Estimated by a model fitted to DFT

crystal & space group & system & theory & result \\
\hline
TiO2 & - & diffusing Co interstitials, q = +2, anatase & ML-predicted r2SCAN & kinetic barrier to long-range diffusion 0.79 eV \\
ZrO2 & P42/nmc & -5 state of B on Zr moving with a neighbouring V_Zr, tetragonal & ML-predicted r2SCAN & migration barrier 2.37 eV \\
θ-Al2O3 & - & P_O with a neighbouring V_O carrying total charge +1 & ML-r2SCAN & rate-limiting migration barrier 2.81 eV \\